Estimated by a model fitted to DFT

Q: What does ML-predicted r²SCAN+rVV10 give for a NbPd₃ (112) [I4/mmm]/LiGa (111) [Fd-3m] junction?
A: The ideal work of separation is 2.13 J/m².